Estimated by a model fitted to DFT

Crystal, Method, Remark, Result
BeSe(110)/NbRuSb(110) interface, ML-predicted r2SCAN+rVV10, -, work of separation per unit area 1.02 J m-2
I-42d ZnSnP2(110) on P63/mmc InSe(0001), ML-predicted r2SCAN+rVV10, -, work of separation per unit area 0.2 J m-2
Ni(001) deposited on GeO₂(100) (rutile structure), ML-predicted r2SCAN+rVV10, this method failed a lab check: a work of adhesion's change between two substrates, interface separation energy 1.56 J m-2
MgBe₂N₂(10-11)/KCuO₂(010) interface, ML-predicted r2SCAN+rVV10, -, work of separation per unit area 0.78 J m-2
BaMg₂Sb₂(10-11)/Cu₂CdSnTe₄(101) interface, ML-predicted r2SCAN+rVV10, -, work of separation per unit area 0.69 J m-2
Fm-3m Cu(111) on P-1 Mg2V2O7(001), ML-predicted r2SCAN+rVV10, this method failed a lab check: work of separation, work of separation per unit area 0.76 J m-2
OsAs₂(101)/PrOI(001) interface, ML-predicted r2SCAN+rVV10, -, work of separation per unit area 0.32 J m-2
WP₂(010)/Ti(0001) interface, ML-predicted r2SCAN+rVV10, -, work of separation per unit area 4.5 J m-2
Hf₅Ge₃(0001)/hexagonal ZnS(0001)A interface, ML-predicted r2SCAN+rVV10, this method failed a lab check: work of separation, work of separation per unit area 2.44 J m-2
NiAl(110)/Nb₃B₄(001) interface, ML-predicted r2SCAN+rVV10, -, work of separation per unit area 3.78 J m-2
Im-3m Cr(100) on Cmcm ScGe(111), ML-predicted r2SCAN+rVV10, -, work of separation per unit area 2.24 J m-2
Pd(001) deposited on LaGaO₃(100) (orthorhombic perovskite structure), ML-predicted r2SCAN+rVV10, this method failed a lab check: a work of adhesion's change between two substrates, interface separation energy 1.56 J m-2
NiSi₂(110)/K(100) interface, ML-predicted r2SCAN+rVV10, -, work of separation per unit area 1.12 J m-2
YH₂(110)/Os(10-10) interface, ML-predicted r2SCAN+rVV10, -, work of separation per unit area 2.68 J m-2
La(001) deposited on S-terminated Ti₂SC(0001) (211 MAX structure), ML-predicted r2SCAN+rVV10, "this method has passed no lab check, and failed one on pairs that react", interface separation energy 2.78 J m-2
CuAl₂(101)/ScAs(100) interface, ML-predicted r2SCAN+rVV10, -, work of separation per unit area 1.28 J m-2
F-43m ZnTe(111)B on R-3m SnSb2Te4(0001), ML-predicted r2SCAN+rVV10, -, work of separation per unit area 0.28 J m-2
RuAl(110) on VSi2(11−21) (C40 structure), ML-predicted r2SCAN+rVV10, "this method has passed no lab check, and failed one on pairs that react", interface separation energy 4 J m-2
P42/mnm RuO2(100) on Fm-3m YB12(110), ML-predicted r2SCAN+rVV10, -, work of separation per unit area 4.32 J m-2
Si(111)/Sr₂PdO₃(101) interface, ML-predicted r2SCAN+rVV10, -, work of separation per unit area 0.93 J m-2
PdGa(100)/TaAs₂(10-1) interface, ML-predicted r2SCAN+rVV10, -, work of separation per unit area 1.46 J m-2
AgCoO₂(10-10)/CuInS₂(110) interface, ML-predicted r2SCAN+rVV10, -, work of separation per unit area 0.7 J m-2
Ta₂Si(211)/VH₂(111) interface, ML-predicted r2SCAN+rVV10, -, work of separation per unit area 3.37 J m-2
NbGa₃(101)/HoTl(100) interface, ML-predicted r2SCAN+rVV10, -, work of separation per unit area 3.06 J m-2